Surrogate-model predictions

rutile RuO2 (100)/perovskite KMgH3 (110) | surrogate r²SCAN+rVV10 (remark: this method failed a lab check: work of separation) | work of separation per unit area: 2.22 J m⁻²